Estimates from a network trained on simulations for real and hypothetical materials (not simulated directly).

With ML-r²SCAN, we obtain for monoclinic CuCd$_2$AlSe$_4$ (Cm) a vibrational Helmholtz energy A$_{vib}$ at 298 K of -40 meV atom⁻¹.